Compound, Theory, Remark, EWF [eV]
largely disordered Ni3Ag electrode on amorphous HfO2, ML-r²SCAN, a learned potential made the glass; this method failed a lab check, 4.33
Pb3Ta electrode on amorphous HfSiO4, ML-r²SCAN, a learned potential made the glass; this method failed a lab check, 4.29
crystalline FeTaN2 electrode on amorphous HfO2, ML-r²SCAN, a learned potential made the glass; this method failed a lab check, 4.25
Sn3Ru electrode on amorphous ZrO2, ML-r²SCAN, a learned potential made the glass; this method failed a lab check, 4.26
crystalline Ag3Ru on amorphous HfO2 with 2 O/nm² between them, ML-r²SCAN, a learned potential made the glass; this method failed a lab check, 5.09
crystalline La3Al on amorphous Al2O3 with 4.5 O/nm² between them, ML-r²SCAN, a learned potential made the glass; this method failed a lab check, 3.12
crystalline Zr3RuN4 electrode on amorphous Al2O3, ML-r²SCAN, a learned potential made the glass; this method failed a lab check, 3.32
BaPt electrode on amorphous ZrO2, ML-r²SCAN, a learned potential made the glass; this method failed a lab check, 3.57
"Pt3Y electrode on amorphous HfSiO4, with 4.5 O/nm² at the interface", ML-r²SCAN, a learned potential made the glass; this method failed a lab check, 5.18
crystalline Mo3WC4 electrode on amorphous HfO2, ML-r²SCAN, a learned potential made the glass; this method failed a lab check, 4.32
largely disordered LaTc electrode on amorphous Al2O3, ML-r²SCAN, a learned potential made the glass; this method failed a lab check, 3.18
Ni3Pb electrode on amorphous SiO2, ML-r²SCAN, a learned potential made the glass; this method failed a lab check, 4.12
BeAl electrode on amorphous ZrO2, ML-r²SCAN, a learned potential made the glass; this method failed a lab check, 3.66
"GaSi electrode on amorphous ZrO2, with 4.5 O/nm² at the interface", ML-r²SCAN, a learned potential made the glass; this method failed a lab check, 3.97
crystalline Rh electrode on amorphous Al2O3, ML-r²SCAN, a learned potential made the glass; this method failed a lab check, 5.10
BiV electrode on amorphous HfSiO4, ML-r²SCAN, a learned potential made the glass; this method failed a lab check, 4.40
crystalline FeAlC2 on amorphous Al2O3, ML-r²SCAN, a learned potential made the glass; this method failed a lab check, 3.79
"Tc3W electrode on amorphous Al2O3, with 2 O/nm² at the interface", ML-r²SCAN, a learned potential made the glass; this method failed a lab check, 4.40
largely disordered Ni3Ru on amorphous HfO2 with 7 O/nm² between them, ML-r²SCAN, a learned potential made the glass; this method failed a lab check, 5.59
CaNb electrode on amorphous Al2O3, ML-r²SCAN, a learned potential made the glass; this method failed a lab check, 3.28
crystalline V3Zr electrode on amorphous Al2O3, ML-r²SCAN, a learned potential made the glass; this method failed a lab check, 3.57
largely disordered PdTi on amorphous HfSiO4 with 4.5 O/nm² between them, ML-r²SCAN, a learned potential made the glass; this method failed a lab check, 4.30
crystalline Hf3Pt electrode on amorphous SiO2, ML-r²SCAN, a learned potential made the glass; this method failed a lab check, 3.71
crystalline MoZrC2 electrode on amorphous Al2O3, ML-r²SCAN, a learned potential made the glass; this method failed a lab check, 3.96
"OsTl electrode on amorphous Al2O3, with 2 O/nm² at the interface", ML-r²SCAN, a learned potential made the glass; this method failed a lab check, 4.35
"crystalline VW electrode on amorphous ZrO2, with 4.5 O/nm² at the interface", ML-r²SCAN, a learned potential made the glass; this method failed a lab check, 4.01
crystalline WFe electrode on amorphous HfO2, ML-r²SCAN, a learned potential made the glass; this method failed a lab check, 4.14
"crystalline ZnW electrode on amorphous HfO2, with 7 O/nm² at the interface", ML-r²SCAN, a learned potential made the glass; this method failed a lab check, 4.57
Zn3Zr electrode on amorphous SiO2, ML-r²SCAN, a learned potential made the glass; this method failed a lab check, 3.90
"V3Ir electrode on amorphous HfO2, with 2 O/nm² at the interface", ML-r²SCAN, a learned potential made the glass; this method failed a lab check, 4.03
AlMo electrode on amorphous HfSiO4, ML-r²SCAN, a learned potential made the glass; this method failed a lab check, 3.98
"largely disordered Mg3Nb electrode on amorphous HfSiO4, with 7 O/nm² at the interface", ML-r²SCAN, a learned potential made the glass; this method failed a lab check, 3.58